ML-r2SCAN+rVV10 gives La2IBrCl4 (#161) an effective mass of electrons of 22 m_e.

ML-DFT-r2SCAN gives V4AuAlC2 (P-6m2) a plasma energy of 3.2 eV.